However they are worded, all statements below give machine-learned estimates of the named method's results, not calculations or measurements. Some random noise has been added.

Surrogate r2SCAN puts the relaxed adhesion energy (work per area to split the interface, minimized over which surface keeps the impurity) for a layer of Zn(0001) on a substrate of C-ended WC(0001) (tungsten carbide structure) with 7.8e14 atoms/cm² of C sandwiched between them (remark: not checked against measurements) at 0.84 J/m2.
For zinc-blende CdTe containing the Re_Cd substitutional defect and interstitial Na as nearest neighbours, the neutral-state binding energy at the surrogate HSE06 level of theory is 0.4 eV.
When Tl(0001) bonded to Ti-ended 211 MAX-type Ti2AlN(0001) with 5.0e14 atoms/cm² of Si in between (remark: this method has passed no lab check, and failed one on pairs that react) is treated with surrogate r2SCAN+rVV10, the relaxed work of adhesion is 1.7 J/m2.
Here the total association energy (energy released when the vacancy and all dopants come together, all species neutral) for a dopant-vacancy complex of composition InTeV in silicon is given by surrogate HSE06 as 4.9 eV.
The table lists the surrogate r2SCAN energy of segregation (dopant at the optimal interface site minus dopant in the semiconductor) for the Ta_i defect at the junction of PdAs2 and Si(001) (remark: an idealized interface) as -2.2 eV.
This section concerns a complex of an extra B atom between lattice sites and an interstitial Sc atom at nearest-neighbour separation in Si (Fd-3m) (remark: all defects neutral), whose binding energy in surrogate HSE06 is 2.4 eV.
Turning to β-YF3-type YF3(010) covered first with H at a coverage of 0.20 ML and then with Pt(111) (remark: this method failed a lab check: a work of adhesion's change between two substrates), the surrogate r2SCAN+rVV10 relaxed separation energy per unit area amounts to 0.3 J/m2.
In surrogate HSE06, the binding energy (energy released when two neutral defects form a neutral pair) associated with Sr occupying one Ce site paired with one Cu atom in an interstitial position at nearest-neighbour distance in CeO2 (Fm-3m) is 3.4 eV.
Note that the surrogate r2SCAN segregation energy for an interface between amorphous Sn0.6Zn0.4O1.6 and Si(001) containing substitutional P (remark: an idealized interface; a learned potential made the glass) is -1.7 eV.
With exchange and correlation described by surrogate r2SCAN, the segregation energy (energy change on moving the dopant from inside the semiconductor to its most stable interface site) for TiSi on SiGe(001) with Mo at an interstitial site at the interface (remark: an idealized interface) is -2.49 eV.
For an empty Te lattice site with a single Ta interstitial as its nearest neighbour in CdTe (F-43m), the association energy (energy released on pairing, with all species neutral) expected from surrogate HSE06 is about 2.1 eV.
The surrogate HSE06 pair binding energy for an interstitial Ta atom paired with the N interstitial at nearest-neighbour distance in MoS2 (P63/mmc) (remark: all defects neutral) is 3.22 eV.
The surrogate HSE06 result for the neutral-pair binding energy (positive when the pair is more stable than its separate neutral parts) of a defect pair in SiGe, ordered as zinc blende (the real alloy is random) with an extra F atom between lattice sites next to Pt at an interstitial site is 1.6 eV.
